Estimates, from a fitted model

For each compound: ML-estimated volume per atom [Å³]; ML-estimated θ_D [K]; ML-estimated bulk modulus [GPa]; ML-estimated room-temperature thermal conductivity [W/(m K)]
Y3Co29Si4B10 (P4/nmm, #129) | 10.7 506 210 9
Ag2NiSiO4 | 12.3 284 100 1.6
K3NaIrO4 | 17.3 268 39 1.6
OAs2 | 20 236 23 5.2
PAgBaO4 | 15.0 285 68 1.2
BaSc2Se4S12 | 25 214 20 1.0
YbTaSn2S6 (Pmc21) | 22 230 40 0.9
YScSi | 23 399 77 6.8